Estimates, from a fitted model

Columns: ML-estimated bulk modulus [GPa]; ML-estimated volume per atom [Å³]
Li3TiEu3P6O23 | 85 12.04
Fe0.15Mn0.85Si | 172 11.94
ZrMoLa | 68 24.6
LiSmF4 | 77 12.35
MnIrP | 186 13.51
Ce2Sc3Sb2P3 | 81 24.0
Rb3Ba2F9 (space group P63/mmc) | 32.3 19.40
Ca3TaN3 | 98 16.70
Fe2.77Ga0.23O4 | 186 10.32
CaNiSi2Se6 | 38.8 23.4
Sb4.12Mo3Te2.88 | 98 23.1
K4Se3 | 19.8 33.4
K(FeAs3)4 | 106 17.56
Ca5Ga3O12 | 116 13.03
Er3O4Cl | 105 16.08
Ti3.6Mn2.4Ni16Si7 | 190 12.10
Zr3Zn3C | 136 16.32
cubic Mn0.38Pt0.62 (space group Fm-3m) | 197 14.81
BiN2 | 83 14.67
Ba4Nb2WO12 | 100 14.33
B12Rh4Y | 233 9.38
Ca2FeW0.03Re0.97O6 | 186 11.55
Mg(ClO3)2 | 21.3 14.12
Ga2NC | 165 11.92
LiCoP0.9Sb0.1O4 | 90 10.34
RbBGaP2Se9H | 20.2 25.3
GdLiSi | 59 20.5
HoDy | 41.1 31.1
PbBr4 | 11.3 36.1
SiMo5C2 | 285 12.48
Mn0.85Co0.15B1.97 | 190 7.79
Li0.322Br0.028PtO2 | 188 11.03